Approximate values from a learned model for known or invented materials:

When Pd3N2Sn4 (C2/m) is calculated with ML-r2SCAN, the longitudinal sound speed is 4.15 km/s.